# ML estimates for materials that may not exist (not first-principles results)

ML-HSE06 run on C15H18NOP (P21), (10-1) surface, from the bulk band edges finished: ionization energy = 5.9 eV
ML-HSE06 run on sodium metastannate (Na2SnO3) (P212121), (010) surface plane, from the bulk band edges finished: ionization energy = 6.3 eV
ML-r²SCAN+U run on Ca9Zn3Si8O28 (P21/m), (100) surface, from the bulk band edges finished: ionization energy = 6.8 eV
ML-HSE06 run on CsSrUCl6 (cesium strontium uranium chloride) (P-31c), (11-24) surface plane, from the bulk band edges finished: ionization energy = 5.0 eV
ML-r²SCAN run on Ba2Al2O5 (barium aluminum oxide) (P3112), (2-1-12) surface plane, from the bulk band edges finished: ionization energy = 5.1 eV
ML-r²SCAN run on (130)-oriented Ge2ON2 surface (Pnnm), from the bulk band edges finished: ionization energy = 7.5 eV
ML-HSE06 run on PTO (PbTiO3) (P21/m), (013) surface plane, from the bulk band edges finished: ionization energy = 6.5 eV
ML-r²SCAN+U run on (10-11)-oriented CaAs2O6 surface (P-31m), from the bulk band edges finished: ionization energy = 8.3 eV
ML-HSE06 run on (120)-oriented RbNbB2O6 surface (Pmn21), from the bulk band edges finished: ionization energy = 8.0 eV
ML-r²SCAN+U run on CrNbF6 (chromium niobium fluoride) (I4/mmm), (001) surface plane, from the bulk band edges finished: ionization energy = 4.9 eV
ML-r²SCAN run on zinc tin arsenide (ZnSnAs2) (I-42d), (110) surface plane, from the bulk band edges finished: ionization energy = 5.0 eV
ML-HSE06 run on Ba3LaTlO6 (R-3c), (10-11) surface, from the bulk band edges finished: ionization energy = 4.6 eV
ML-r²SCAN run on silver metagermanate (Ag2GeO3) (P212121), (100) surface plane, from the bulk band edges finished: ionization energy = 5.8 eV
ML-HSE06 run on Cs5Sr2Pb3F15 (cesium strontium lead fluoride) (C2/c), (100) surface plane, from the bulk band edges finished: ionization energy = 5.8 eV
ML-r²SCAN run on NaSnB6 (Cmce), (311) surface, from the bulk band edges finished: ionization energy = 5.0 eV
ML-HSE06 run on (0001)-oriented NiZn(SeO4)2 surface (P-3m1), from the bulk band edges finished: ionization energy = 8.6 eV
ML-HSE06 run on BaMg2NiF8 (barium magnesium nickel fluoride) (C2/c), (110) surface plane, from the bulk band edges finished: ionization energy = 8.3 eV
ML-r²SCAN+U run on Co(SbF4)F (C2/c), (110) surface, from the bulk band edges finished: ionization energy = 7.2 eV
ML-HSE06 run on Nb2MnO6 (niobium manganese oxide) (P42/mnm), (100) surface plane, from the bulk band edges finished: ionization energy = 7.6 eV
ML-r²SCAN run on (010)-oriented In2Te2S surface (Imm2), from the bulk band edges finished: ionization energy = 6.0 eV
ML-r²SCAN+U run on (331)-oriented NaCl-type copper(II) oxide surface, from the bulk band edges finished: ionization energy = 5.5 eV
ML-r²SCAN+rVV10 run on (130)-oriented SiS3 surface (Cmcm), from the bulk band edges finished: ionization energy = 5.9 eV
ML-HSE06 run on (101)-oriented Sr3Ti2Si(BO3)6 surface (P-1), from the bulk band edges finished: ionization energy = 7.8 eV
ML-r²SCAN+rVV10 run on (103)-oriented MgMn10Ge2Se7 surface (P21), from the bulk band edges finished: ionization energy = 4.9 eV